amorphous 69.3HfO<sub>2</sub>–30.7B<sub>2</sub>O<sub>3</sub> (mol%); ML-r2SCAN+rVV10 (remark: a learned potential made the glass); density: 6.48 g/cm³
melt-quenched amorphous Al21.3Sr13.2La8.1O57.4; ML-r2SCAN+rVV10 (remark: a learned potential made the glass); density: 4.24 g/cm³
melt-quenched amorphous Ga36.7Zn4.1O59.2; ML-r2SCAN+rVV10 (remark: a learned potential made the glass); density: 5.25 g/cm³
melt-quenched amorphous Al28.8Si13.6O32.3N25.4; ML-r2SCAN+rVV10 (remark: a learned potential made the glass); density: 3.03 g/cm³
amorphous Si45Bi21La20Nb14 oxide; ML-r2SCAN+rVV10 (remark: a learned potential made the glass); density: 4.97 g/cm³
melt-quenched amorphous Al38.5B5.8O34.6N21.2; ML-r2SCAN+rVV10 (remark: a learned potential made the glass); density: 2.98 g/cm³
melt-quenched amorphous Zr23.3Ti7.8Al2.7O66.2; ML-r2SCAN+rVV10 (remark: a learned potential made the glass); density: 5.04 g/cm³
amorphous Al58Mg38Si4 oxide; ML-r2SCAN+rVV10 (remark: a learned potential made the glass); density: 3.01 g/cm³
melt-quenched amorphous Sn28Ge3Ga2.7O66.2; ML-r2SCAN+rVV10 (remark: a learned potential made the glass); density: 6.33 g/cm³
amorphous Ta45Al28Hf27 oxide; ML-r2SCAN+rVV10 (remark: a learned potential made the glass); density: 7.24 g/cm³
melt-quenched amorphous Ti25Zr8.3O66.7; ML-r2SCAN+rVV10 (remark: a learned potential made the glass); density: 4.37 g/cm³
melt-quenched amorphous Hf30.6Ba6.3O54.3N8.8; ML-r2SCAN+rVV10 (remark: a learned potential made the glass); density: 8.67 g/cm³
melt-quenched amorphous SbTe (atomic ratio Sb:Te = 62:38); ML-r2SCAN+rVV10 (remark: a learned potential made the glass); density: 6.04 g/cm³
amorphous 66.7TeO<sub>2</sub>–19.3Ga<sub>2</sub>O<sub>3</sub>–14In<sub>2</sub>O<sub>3</sub> (mol%); ML-r2SCAN+rVV10 (remark: a learned potential made the glass); density: 5.60 g/cm³
melt-quenched amorphous Si27.9Al5.2Y1.4O65.6; ML-r2SCAN+rVV10 (remark: a learned potential made the glass); density: 2.40 g/cm³
melt-quenched amorphous GeTeSe (atomic ratio Ge:Te:Se = 37:21:42); ML-r2SCAN+rVV10 (remark: a learned potential made the glass); density: 4.72 g/cm³
a-CoFeNb (atomic ratio Co:Fe:Nb = 49:46:5); ML-DFT-r2SCAN (remark: a learned potential made the glass); density: 8.32 g/cm³
melt-quenched amorphous GeSiSe (atomic ratio Ge:Si:Se = 10:29:61); ML-r2SCAN+rVV10 (remark: a learned potential made the glass); density: 3.51 g/cm³
melt-quenched amorphous B20.2Ca13.2Al10.6O49.3N6.7; ML-r2SCAN+rVV10 (remark: a learned potential made the glass); density: 2.62 g/cm³
amorphous As40Sb34Se26; ML-r2SCAN+rVV10 (remark: a learned potential made the glass); density: 5.33 g/cm³
melt-quenched amorphous Zr29.8Ti5.3O54.5N10.4; ML-r2SCAN+rVV10 (remark: a learned potential made the glass); density: 5.36 g/cm³
amorphous Si62Al21Cu17 oxide; ML-r2SCAN+rVV10 (remark: a learned potential made the glass); density: 2.68 g/cm³
amorphous W60Nb30Zr10 oxide; ML-r2SCAN+rVV10 (remark: a learned potential made the glass); density: 4.88 g/cm³
melt-quenched amorphous SiTeSe (atomic ratio Si:Te:Se = 5:44:51); ML-r2SCAN+rVV10 (remark: a learned potential made the glass); density: 4.89 g/cm³